Estimated by a model fitted to DFT

| Compound | Space group | System | Functional | Result |
|---|---|---|---|---|
| ZnSe | F-43m | interstitial Au atoms in the +1 charge state, zinc-blende | ML-r2SCAN | migration barrier 0.45 eV |
| NiSi | - | N_Ni with a neighbouring V_Ni, orthorhombic | estimated r2SCAN | migration enthalpy 1.98 eV |
| SnO | P4/nmm | interstitial Sr diffusion, tetragonal, charge +2 | surrogate HSE06 | migration energy 0.72 eV |
| rhombohedral LiTaO3 | - | Sn(i) in charge state 0 | ML-estimated r2SCAN | long-range migration barrier 0.96 eV |
| TiO2 | P42/mnm | Y_Ti bound to a nearest-neighbour Ti vacancy, q = -5, rutile | ML-HSE06 | energy barrier for diffusion (excluding formation) 2.03 eV |
| Si3N4 | - | interstitial Sb in charge state +1, β-phase | ML-r2SCAN | migration barrier 0.09 eV |
| CdTe | F-43m | interstitial zirconium diffusion, zinc-blende, charge +4 | surrogate HSE06 | migration barrier 1.6 eV |
| SnO2 | P42/mnm | Ta(i)(+1), rutile | estimated HSE06 | migration energy 1.55 eV |
| HfSiO4 | - | Mn on interstitial sites in charge state +1, zircon-type | estimated r2SCAN | migration energy 0.68 eV |
| BAs | F-43m | Ta migration by the vacancy mechanism, zinc-blende, on B's site, paired with a vacancy of B, charge -3 | estimated HSE06 | hopping barrier for long-range diffusion 3.78 eV |
| CaF2 | - | interstitial K in charge state +1, fluorite-type | estimated r2SCAN | migration barrier 1.45 eV |
| bulk 2H-WSe2 | - | diffusing Ti interstitials in the +2 charge state | ML-predicted r2SCAN | rate-limiting migration barrier 1.53 eV |